Machine-learning estimates, not calculations

Compound; Symmetry; System; Method; Result
antiferrodistortive strontium titanium oxide; -; Be on the Ti site adjacent to interstitial Li (Be(Ti)–Li(i)); ML-estimated HSE06; binding energy for EF = Ev + Eg/2 (> 0 is attractive) 0.54 eV
low quartz (silicon dioxide); -; Sr on the Si site adjacent to interstitial Na (Sr(Si)–Na(i)); ML-predicted HSE06; binding energy for (Sr(Si)-Na(i))^0 from Sr(Si)^- + Na(i)^+ (> 0 is attractive) 1.89 eV
h-boron nitride; P63/mmc, No. 194; As on the N site adjacent to Li on the B site (AsN–LiB); ML-predicted HSE06; binding energy for (As(N)-Li(B))^+ from As(N)^+ + Li(B)^0 (> 0 is attractive) 4.79 eV
ferroelectric orthorhombic hafnium dioxide; -; Ti on the Hf site adjacent to interstitial Li (Ti(Hf)–Li(i)); ML-estimated HSE06; binding energy for neutral pair from neutral constituents (> 0 is attractive) 2.53 eV